InPo (space group R3m); ML-r2SCAN; shear-wave speed cs 1.33 km/s
CaHf2Zn3 (space group Immm); ML-r2SCAN; shear-wave speed cs 2.25 km/s
CaRh5As2 (space group Immm); ML-r2SCAN; shear-wave speed cs 2.55 km/s
RuIrSe4 (space group P2/m); ML-r2SCAN; shear-wave speed cs 2.22 km/s
SrScSi2C3 (space group Im-3m); ML-r2SCAN; shear-wave speed cs 5.20 km/s
Ac2Sc4TlSnS4 (space group R3m); ML-r2SCAN; shear-wave speed cs 2.50 km/s
TiTa5C3 (space group C2/m); ML-r2SCAN; shear-wave speed cs 3.16 km/s
Nb2B6Ir3Ru6 (space group P4/mbm); ML-r2SCAN; shear-wave speed cs 3.66 km/s
YHf2Zn9 (space group R-3m); ML-r2SCAN; shear-wave speed cs 2.65 km/s
NaPtAsS2 (space group P-1); ML-r2SCAN; shear-wave speed cs 1.76 km/s
Cu2Zn3 (space group Fdd2); ML-r2SCAN; shear-wave speed cs 2.28 km/s
Nb5CoSn6Mo4Au3 (space group P3m1); ML-r2SCAN; shear-wave speed cs 2.49 km/s
Sc2SnRh4Ga (space group P4/mmm); ML-r2SCAN; shear-wave speed cs 2.69 km/s
YPt2In (space group P4/mmm); ML-r2SCAN; shear-wave speed cs 1.73 km/s
Al4ZnNi23Te3Pt3 (space group P4/mmm); ML-r2SCAN; shear-wave speed cs 2.68 km/s
Y3HfZn4 (space group P4/mmm); ML-r2SCAN; shear-wave speed cs 2.44 km/s
VNi4Pt4 (space group I4/mmm); ML-r2SCAN; shear-wave speed cs 2.56 km/s
Zn3SnSe4 (space group P-43m); ML-r2SCAN; shear-wave speed cs 1.68 km/s
Ni5AlB2 (space group Immm); ML-r2SCAN; shear-wave speed cs 3.46 km/s
RuCuP4 (space group P2/m); ML-r2SCAN; shear-wave speed cs 4.19 km/s
La2Ti2Pb (space group P4/mbm); ML-r2SCAN; shear-wave speed cs 1.91 km/s
La6Ta8In2Si6Pd3 (space group I41md); ML-r2SCAN; shear-wave speed cs 2.33 km/s
Nb6S (space group C2/c); ML-r2SCAN; shear-wave speed cs 2.71 km/s
SmMg3In2 (space group C2/m); ML-r2SCAN; shear-wave speed cs 2.34 km/s
Zr4PdSi (space group I422); ML-r2SCAN; shear-wave speed cs 2.17 km/s
Mg3Mn(TeO4)4 (space group P-1); ML-r2SCAN+U; shear-wave speed cs 3.53 km/s
Na3BP3H5 (space group P-6c2); ML-r2SCAN; shear-wave speed cs 2.63 km/s
La3Pt4Sc (space group P4/mmm); ML-r2SCAN; shear-wave speed cs 1.51 km/s
Ac3AuSiSe7 (space group P63); ML-r2SCAN+rVV10; shear-wave speed cs 2.01 km/s
Y3MgCo2RhAu (space group R-3m); ML-r2SCAN; shear-wave speed cs 2.25 km/s
Pb3LaH4 (space group I4/mmm); ML-r2SCAN; shear-wave speed cs 1.40 km/s
C9H14N4O (space group P-1); ML-r2SCAN+rVV10; shear-wave speed cs 2.13 km/s